# Values estimated by a neural network for possibly hypothetical materials (not first-principles results)

YNAl (space group Pmma) by ML-DFT-r2SCAN => interband part of Im ε(ω) at a photon energy of 0.75 eV 11.4